Source of all values: a machine-learned model estimating the named method's output, not calculations or measurements. Some random noise has been added.

The relaxed separation energy per unit area that ML-estimated DFT-r2SCAN assigns to Pd-terminated PdCoO2(0001) (delafossite type) coated with Ru(0001), with 4.2e14 C atoms per square centimetre at the boundary (remark: not checked against measurements) is 4.13 J m-2.
In ML-estimated r2SCAN+rVV10, the relaxed separation work associated with a film of Ru(0001) on B-terminated ScB2(11-21) (aluminium diboride type) with O at 0.60 monolayer coverage at the interface (remark: this method has passed no lab check, and failed one on pairs that react) is 1.3 J m-2.
Method: ML-estimated r2SCAN+rVV10; property: relaxed adhesion energy (work per area to split the interface, minimized over which surface keeps the impurity); structure: an overlayer of Pt(111) on AlF3(01-12) (rhombohedral trifluoride type) with an amount of P equivalent to 0.15 ML at the buried interface (remark: this method failed a lab check: a work of adhesion's change between two substrates); value: about 0.31 J m-2.
We consider K(110) bonded to TiSi(001) (FeB type) with O at an areal density of 2.8 nm^-2 in between (remark: not checked against measurements), for which the ML-estimated DFT-r2SCAN relaxed work of adhesion is 0.92 J m-2.
The value we adopt for the ML-estimated r2SCAN+rVV10 work of separation of CoAl(110) on Co-terminated CoSi(111) (FeSi type) with 9.0e14 Cl atoms per square centimetre where the two meet (remark: this method has passed no lab check, and failed one on pairs that react) is about 0.6 J m-2.
In this work, the work of separation (relaxed, with the impurity staying on whichever surface gives the lower energy) for the W(110)/TiSi-terminated Ti5Si3(10-11) (Mn5Si3 type) boundary decorated with H at a coverage of 0.56 ML (remark: not checked against measurements) at the ML-estimated DFT-r2SCAN level is 3.0 J m-2.
Next is an interface holding N at an areal density of 10.7 nm^-2 between Pb(111) and MgO(110) (rock salt type) (remark: not checked against measurements), where ML-estimated DFT-r2SCAN puts the interfacial work of separation at 0.04 J m-2.
